At the ML-r²SCAN+rVV10 level, a film of Ti(0001) on Ti-ended Ti₅Si₃(101̄1) (remark: this method failed a lab check) shows a W_adh (upper limit 2 × metal surface energy) of 4.13 J/m².